About these data: all values are estimated by a machine-learned model of the named method and are neither calculated nor measured. Some random noise has been added.

The estimated r2SCAN number for the interfacial dopant segregation energy of a substitutional selenium atom at an interface site in the AuZn/silicon(110) stack (remark: an idealized interface) is about -2.1 eV.
With exchange and correlation described by estimated r2SCAN, the best-site segregation energy for the gadolinium/silicon(100) interface with a single sulfur interstitial (remark: an idealized interface) is -6.6 eV.
In the case of indium(101) on tantalum hemicarbide (0001) with sulfur at 4.0 atoms per nm² trapped beneath the film (remark: this method has passed no lab check, and failed one on pairs that react), the work of separation after relaxation from estimated r²SCAN+rVV10 is about 1.7 J m-2.
Method: estimated r2SCAN; property: energy of segregation (dopant at the optimal interface site minus dopant in the semiconductor); structure: an interface between osmium (hcp) and silicon(110) containing the gold interstitial (remark: an idealized interface); value: -2.2 eV.
For reference, the estimated r²SCAN+rVV10 work of separation for a film of molybdenum(110) on lanthanum scandate (001) with hydrogen at 2/3 monolayer coverage at the interface (remark: this method failed a lab check: a work of adhesion's change between two substrates) is 1.4 J m-2.
Our estimated r2SCAN estimate of the bulk-to-interface segregation energy for tin at a site normally held by Si at the silicon(100) face beneath a layer of alumina (remark: an idealized interface; a learned potential made the glass) is 0.5 eV.
The short answer is that the estimated HSE06 pairing energy (energy released on pairing) for neutral pair from neutral constituents for a Si dopant on a Se site paired with a Sb dopant on a Se site in 2H-tungsten diselenide is 0.41 eV.
Q: What is the estimated HSE06 pairing energy for neutral pair from neutral constituents (isolated defects minus complex) for the Cu_Al–Na_i center in zinc-blende aluminum arsenide (F-43m)? A: 2.1 eV.
The segregation energy (final minus initial energy as the dopant leaves the semiconductor interior for the best interface site) that estimated r2SCAN assigns to one carbon atom in place of a host Ge atom at the interface of germanium(110) with an overlayer of Nb<sub>2</sub>AlC (remark: an idealized interface) is -1.5 eV.
In the estimated r2SCAN description of a film of tungsten(110) on PtCoO<sub>2</sub>(11-20) with 10.4 atoms of carbon per square nanometre at the interface (remark: not checked against measurements), the relaxed work of separation (impurity left on the energetically preferred surface) is 1.51 J m-2.
As for the Sn$_\text{Ga}$–Sn$_\text{Ga}$ pair in zinc-blende GaSb (F$\bar{4}$3m), the binding energy (positive if bound) for neutral defects with estimated HSE06 comes out at about 0.5 eV.
According to estimated HSE06, the E_b (> 0 is attractive) for neutral pair from neutral constituents for substitutional Ti on the Hf site next to an interstitial C atom in o-hafnium oxide (Pca21) equals 1.5 eV.
Evaluating the binding energy Eb (neutral defects, > 0 is attractive) for the Ta-Au pair (Ta_Sn–Au_i) in cassiterite (SnO2) with estimated HSE06 gives about 1.1 eV.
The estimated HSE06 value of the pair binding energy for neutral pair from neutral constituents (energy released on pairing) for Be on Si's site next to Sc on Si's site in zinc-blende SiGe (F-43m, an ordered alloy) is about 0.9 eV.
Next is F on O's site next to Se on O's site in wurtzite BeO (P63mc), where estimated HSE06 puts the binding energy (positive if they attract) (between neutral defects) at -0.2 eV.
Next is the tin/silicon(111) heterointerface hosting the bismuth-on-Si substitution (remark: an idealized interface), where estimated r2SCAN puts the interface segregation energy (referenced to the dopant inside the semiconductor, negative if the best interface site attracts it) at about -1.2 eV.
